Estimated by a model fitted to DFT

* Fm-3m LaBi(100)/C2/c LaNbO4(110) stack: estimated r2SCAN+rVV10 (remark: this method failed a lab check: work of separation) W_sep 0.8 J/m2
* P4/nmm BiOF(001) on C2221 Y3TaO7(010): estimated r2SCAN+rVV10 W_sep 0.97 J/m2
* Pm-3m TmMg(110)/Cmcm CrB(010) stack: estimated r2SCAN+rVV10 W_sep 3.77 J/m2
* Pnma MoGe2(100)/P63/mmc WSe2(0001) stack: estimated r2SCAN+rVV10 (remark: this method failed a lab check: work of separation) W_sep 0.37 J/m2
* Be(0001) on LiF(001) (rock salt structure): estimated r2SCAN+rVV10 (remark: this method failed a lab check: a work of adhesion's change between two substrates) W_sep 0.33 J/m2
* Cmcm SrSn(001) on P63/mmc Co(10-11): estimated r2SCAN+rVV10 W_sep 1.9 J/m2
* Fddd TiSi2(111) on P6/mmm LaCu2(0001): estimated r2SCAN+rVV10 W_sep 2.89 J/m2
* P-6m2 WC(10-10)/F-43m BeTe(110) stack: estimated r2SCAN+rVV10 (remark: this method failed a lab check: work of separation) W_sep 1.14 J/m2
* P42/mnm MoO2(101)/I4/mmm NbGa3(101) stack: estimated r2SCAN+rVV10 W_sep 2.23 J/m2
* P42/mnm MoO2(100) on P6/mmm ScB2(11-20): estimated r2SCAN+rVV10 W_sep 2.77 J/m2
* Fm-3m Yb(100)/Fm-3m TiN(100) stack: estimated r2SCAN+rVV10 W_sep 1.39 J/m2
* Pm-3m ScAl3(110)/P63/mmc Ta2GaC(0001) stack: estimated r2SCAN+rVV10 W_sep 3.65 J/m2
* K(110)/N-terminated ε-TaN-type TaN(11−21) interface: estimated r2SCAN+rVV10 (remark: this method has passed no lab check, and failed one on pairs that react) W_sep 1.33 J/m2
* I4/mmm In(101)/Pmmn Ag3Sn(001) stack: estimated r2SCAN+rVV10 W_sep 1.2 J/m2
* Ni(111)/BeAl2O4(101) interface: estimated r2SCAN+rVV10 (remark: this method failed a lab check: a work of adhesion's change between two substrates) W_sep 1.43 J/m2
* Fd-3m Ti2C(100)/P4/nmm SmSF(001) stack: estimated r2SCAN+rVV10 (remark: this method failed a lab check: work of separation) W_sep 1.93 J/m2
* Fm-3m Pd(111)/Pm-3m Ca3SnO(100) stack: estimated r2SCAN+rVV10 (remark: this method failed a lab check: work of separation) W_sep 1.79 J/m2
* Pnma NiSi(001)/Fm-3m ScN(100) stack: estimated r2SCAN+rVV10 (remark: this method failed a lab check: work of separation) W_sep 2.09 J/m2
* Pm-3m BaNbO3(100)/Pm-3m HfRu(110) stack: estimated r2SCAN+rVV10 W_sep 2.28 J/m2
* F-43m BN(100)/I-42d AgInSe2(110) stack: estimated r2SCAN+rVV10 W_sep 1.03 J/m2
* R-3m NaLuS2(10-14)/Fd-3m MgAl2O4(100) stack: estimated r2SCAN+rVV10 W_sep 1.52 J/m2
* Pnma Pt3Ge2(100)/P213 PtAl(110) stack: estimated r2SCAN+rVV10 W_sep 3.33 J/m2
* Pm-3m TmAu(111)/Fm-3m Rh(111) stack: estimated r2SCAN+rVV10 W_sep 3.8 J/m2
* R-3m NaHF2(11-20)/P-43m Cu3TaS4(110) stack: estimated r2SCAN+rVV10 W_sep 0.5 J/m2